Rough figures, taken from calculations and perturbed at random.

With exchange and correlation described by approximate HSE, the pairing energy (neutral pair from neutral constituents, positive if bound) for Sn on Ga's site next to a vacancy of N in wurtzite GaN (P63mc) is about 1.22 eV.
For Bi in place of As at the interface of In0.5Al0.5As on In0.5Ga0.5As(001) (0.72×10¹⁴ per cm²), approximate r²SCAN gives the interface segregation energy with respect to a bulk-like site in In0.5Ga0.5As as -0.01 eV.
Density functional theory with approximate HSE puts the E_m (3D) for diffusion of Al-site Zr via Al vacancies in corundum Al2O3 (R-3c, 2- charge state) at 2.82 eV.
Question: For the CuS2(100)/RbAlF4(001) interface (remark: this method failed a lab check: a barrier's change between two metals on one substrate), what is the hole barrier height in approximate r²SCAN+rVV10 with HSE06 band edges? Answer: 2.40 eV.
Turning to a F_O-Si_Y pair in bixbyite Y2O3, the approximate PBE0 (2+/0) transition level above the valence band amounts to 4.80 eV.
